Estimates for ideal, clean interfaces

CuAu3(111)/SrCl2(111) / ML-r²SCAN+rVV10 (remark: this method failed a lab check: work of separation) / work of interfacial separation: 0.42 J/m2
P21/c LaTaO4(100) on Fm-3m Li2S(110) / ML-r²SCAN+rVV10 / work of interfacial separation: 1.38 J/m2
Ni3Si(100)/TiO(201) / ML-r²SCAN+rVV10 / work of interfacial separation: 3.43 J/m2
NbGa3(001)/La4Ti3O12(10-14) / ML-r²SCAN+rVV10 (remark: this method failed a lab check: work of separation) / work of interfacial separation: 1.24 J/m2
Hf3Ge2(100)/Rh2P(110) / ML-r²SCAN+rVV10 / work of interfacial separation: 3.64 J/m2
Cmcm Pd3S(001) on P-421c Pd4Se(001) / ML-r²SCAN+rVV10 / work of interfacial separation: 2.86 J/m2
Im-3m Ta(111) on Fm-3m CsF(100) / ML-r²SCAN+rVV10 (remark: this method failed a lab check: work of separation) / work of interfacial separation: 1.03 J/m2
Fd-3m LaNi2(110) on Fm-3m YSe(100) / ML-r²SCAN+rVV10 / work of interfacial separation: 1.55 J/m2
ErMg(100)/LaMg2(100) / ML-r²SCAN+rVV10 / work of interfacial separation: 1.92 J/m2
Zr5Si3(10-10)/PdSe2(001) / ML-r²SCAN+rVV10 (remark: this method failed a lab check: work of separation) / work of interfacial separation: 2.71 J/m2
hexagonal NbN(10-10)/Ba2BiSbO6(11-20) / ML-r²SCAN+rVV10 (remark: this method failed a lab check: work of separation) / work of interfacial separation: 1 J/m2
CoSn(0001)/GaS(0001) / ML-r²SCAN+rVV10 (remark: this method failed a lab check: work of separation) / work of interfacial separation: 0.97 J/m2
Pm-3m ErMg(100) on R-3 MnTiO3(01-12) / ML-r²SCAN+rVV10 (remark: this method failed a lab check: work of separation) / work of interfacial separation: 3.09 J/m2
Ir3Si(101)/InSe(0001) [P63/mmc] / ML-r²SCAN+rVV10 (remark: this method failed a lab check: work of separation) / work of interfacial separation: 0.95 J/m2
Al(111) on Ti5Si3(10−10) (Mn5Si3 structure) / ML-r²SCAN+rVV10 (remark: this method has passed no lab check, and failed one on pairs that react) / work of separation (WoS): 2.81 J/m2
Nb3Pt(100)/MoN(10-10) / ML-r²SCAN+rVV10 / work of interfacial separation: 4.2 J/m2